Estimated by a model fitted to DFT

formula	functional	remark	work of separation [J/m^2]
film of face-centered cubic Al (110) on orthorhombic ZrGeTe₄ (010)	ML-predicted r²SCAN+rVV10	this method failed a lab check: work of separation	0.54
film of rhombohedral B (11-20) on orthorhombic P₂O₅ (100)	ML-predicted r²SCAN+rVV10	-	1.25
Sr(001) on PtSi(011) (MnP structure)	ML-predicted r²SCAN+rVV10	this method has passed no lab check, and failed one on pairs that react	2.19
film of orthorhombic PbCl₂ (001) on cubic BaF₂ (111)	ML-predicted r²SCAN+rVV10	-	0.49
film of cubic Rb₂Se (111) on trigonal SnSe₂ (0001)	ML-predicted r²SCAN+rVV10	-	0.24
film of rock-salt NbN (100) on pyrite-type PdAs₂ (100)	ML-predicted r²SCAN+rVV10	-	1.96
film of cubic YbHg (111) on face-centered cubic Pd (100)	ML-predicted r²SCAN+rVV10	-	3.38
film of cubic HfRu (100) on cubic Ge (100)	ML-predicted r²SCAN+rVV10	this method failed a lab check: work of separation	3.58
Pnma IrSi(101) on I4/mmm Mn2Au(001)	ML-predicted r²SCAN+rVV10	-	3.55
Pmmn Cu3Al(100) on F-43m LiZnN(110)	ML-predicted r²SCAN+rVV10	this method failed a lab check: work of separation	1.86
Fm-3m CoSi2(111) on P63/mmc Cd(0001)	ML-predicted r²SCAN+rVV10	-	1.34
film of cubic Cu₃TaS₄ (100) on scheelite-type SrZnF₄ (001)	ML-predicted r²SCAN+rVV10	-	0.67
film of trigonal IrGe₄ (0001) on delafossite PtCoO₂ (01-12)	ML-predicted r²SCAN+rVV10	-	1.85
P-4m2 HgCdTe2(112) [zincblende (110)] on R-3m CaCN2(01-12)	ML-predicted r²SCAN+rVV10	-	0.33
In(101) on WO2(100) (tugarinovite structure)	ML-predicted r²SCAN+rVV10	this method has passed no lab check, and failed one on pairs that react	0.95
film of fcc Cu (111) on hexagonal MgTe (10-10)	ML-predicted r²SCAN+rVV10	this method failed a lab check: work of separation	1.11
film of D03-ordered Fe₃Al (100) on cubic ScAl₃ (100)	ML-predicted r²SCAN+rVV10	-	4.27
Rh(001) on Mg-ended MgB2(0001) (aluminium diboride structure)	ML-predicted r²SCAN+rVV10	this method has passed no lab check, and failed one on pairs that react	4.33
Ni (001) deposited on Mo-terminated Mo₃Si (110) (A15 type)	ML-predicted r²SCAN+rVV10	this method has passed no lab check, and failed one on pairs that react	4.85
Pm-3m ScAl3(111) on P63/mmc Cd(0001)	ML-predicted r²SCAN+rVV10	-	1.56
P63/mmc Sr(10-11) on Pm-3m LaMg(110)	ML-predicted r²SCAN+rVV10	-	1.04
film of hexagonal NbN (10-10) on tetragonal Bi₂O₂Se (101)	ML-predicted r²SCAN+rVV10	this method failed a lab check: work of separation	0.59
film of orthorhombic Mo₂C (010) on L12 VRh₃ (111)	ML-predicted r²SCAN+rVV10	-	4.92
film of β-Co (111) on cubic ScSb (100)	ML-predicted r²SCAN+rVV10	-	2.32